Machine-learning estimates for known or invented materials (not first-principles results).

With ML-r2SCAN, we obtain for CaPd6As2 (P4/mmm) a mass per unit volume of 9.0 g/cc.
With ML-r2SCAN shifted to the HSE06 gap, we obtain for Ca₂Mg₂MnFeN₄ (No. 62) a direct optical absorption onset E_onset at 1 μm⁻¹ of 1.5 eV.
With ML-r2SCAN shifted to the HSE06 gap, we obtain for Na(AsF₆)F (No. 62) a Vd of 45.
Calculations on Na₂CuNbS₄ (No. 70) with ML-HSEsol yield a magnetization M of 0.00 Bohr magnetons per atom.
Calculations on Ba₂Ga₂TcGeAu₂O₈ (No. 2) with ML-r2SCAN+rVV10 shifted to the HSE06 gap yield a Δn(589 nm) of 0.5.
Calculations on La₃YNiSn₄Pt₃ (No. 6) with ML-r2SCAN yield a reflectance trough wavelength of 465 nm.
With ML-r2SCAN+D4, we obtain for SiSeO₄ (No. 11) an E of 52 GPa.
With ML-r2SCAN+rVV10 shifted to the HSE06 gap, we obtain for C2H8Cu2F8O8 (C2/c) a 589 nm absorption coefficient due to k-conserving transitions of 0 per μm.
Calculations on Sc₂PdIr₅B₂ (No. 127) with ML-r2SCAN+rVV10 yield a mass per unit volume of 15 g/cc.
Calculations on Ba3GaSn3Ge2 (R3m) with ML-r2SCAN yield a B of 37 GPa.
With ML-r2SCAN, we obtain for Al₁₆Cu₁₁Au₄ (No. 70) an optical dielectric constant (real part, 633 nm) of -12.
With ML-r2SCAN with HSE06 band edges, we obtain for Eu on Ca's site in CaSi(BO3)2 (R-3) (remark: further charges may be stable) an Ec − ε(+1/0) of 4.1 eV.
Calculations on Hf₂VPd₉ (No. 123) with ML-r2SCAN yield a density of states at the Fermi energy including spin-orbit interaction of 0.23 per eV per atom.
Calculations on LaSn₅ (No. 71) with ML-r2SCAN yield a ΘD of 209 K.
Calculations on Ca(AlH₄)₂ (No. 84) with ML-r2SCAN yield a highest phonon frequency ω_max of 2025 cm-1.
Calculations on Ag₂TaAsO₆ (No. 123) with ML-r2SCAN yield a r2SCAN band gap without spin-orbit coupling of 1.0 eV.
Calculations on La₄Sn₂SbPt₂ (No. 65) with ML-r2SCAN+rVV10 yield an ε2 at 633 nm of 14.
Calculations on Ba₄Sc₂Se₂O₅ (No. 127) with ML-r2SCAN+rVV10 and r2SCAN yield a total infrared absorption intensity of 10948 km/mol.
With ML-r2SCAN, we obtain for Rh₂MgSi (No. 139) a ratio of bulk to shear moduli (K/G) of 2.3.
With ML-r2SCAN + SOC, we obtain for NdSn₆Bi₇Br₂O₂₃ (No. 6) a spin-splitting energy ΔE (CB) of 26 meV.
Calculations on Zn₃FeNi₉Pd₃ (No. 44) with ML-r2SCAN yield a spin polarisation of the current of 68 %.
With ML-r2SCAN, we obtain for ScSnAs₂ (No. 164) a ρ × λ (best axis) of 22 ×10⁻¹⁶ Ω m².
Calculations on KRb2Co3Cl6F3 (P-3m1) with ML-r2SCAN+U+rVV10 shifted to the HSE06 gap yield a static refractive index n(0) of 1.6.
With ML-r2SCAN, we obtain for Ga₃Si₆GePt₂ (No. 25) a product of electrical resistivity ρ and carrier mean free path λ of 32 ×10⁻¹⁶ Ω m².